Predictions of a model fitted to DFT for real and hypothetical materials (not calculations):

Ba2Rh3Pd intermetallic in R-3m; ML-r²SCAN; width of the hyperbolic frequency range: 0.00 eV
Sr4MgGa2 intermetallic in R-3m; ML-r²SCAN; width of the hyperbolic frequency range: 0.00 eV
ScZrAu6 intermetallic in C2/m; ML-r²SCAN; width of the hyperbolic frequency range: 0.00 eV
zirconium cobalt silicide (Zr4Co4Si7) in I4/mmm; ML-r²SCAN; width of the hyperbolic frequency range: 0.00 eV
Rh4Co4In intermetallic in I4/mmm; ML-r²SCAN; width of the hyperbolic frequency range: 0.00 eV
MnFe2Ir5Au4 intermetallic in Ima2; ML-r²SCAN; width of the hyperbolic frequency range: 0.00 eV
Ti2RhTa in Amm2; ML-r²SCAN; width of the hyperbolic frequency range: 0.00 eV
Ti2W5Ir intermetallic in Pbam; ML-r²SCAN; width of the hyperbolic frequency range: 0.00 eV
ScCo6In6 intermetallic in P6/mmm; ML-r²SCAN; width of the hyperbolic frequency range: 0.00 eV
Zr2Zn3 intermetallic in P4/nmm; ML-r²SCAN; width of the hyperbolic frequency range: 0.00 eV
Ba3Y8Sn3Ge2Bi5 in Immm; ML-r²SCAN+rVV10; width of the hyperbolic frequency range: 0.00 eV
strontium magnesium silver germanide (Sr2MgAg4Ge3) in P-4m2; ML-r²SCAN; width of the hyperbolic frequency range: 0.00 eV